# Properties predicted by machine learning for possibly hypothetical materials

Crystal	Symmetry	Method	Result
Zn5PdBa2	Cmcm	ML-r2SCAN meta-GGA	plasma energy 3.04 eV
ScLa2Si2	I4/mmm	ML-r2SCAN, from the Fermi surface	⟨ωp⟩ 2.27 eV
Al12YbLa3	P4/mmm	ML-r2SCAN meta-GGA	plasma energy 4.06 eV
La4Cu	I4/m	ML-r2SCAN, from the Fermi surface	⟨ωp⟩ 3.11 eV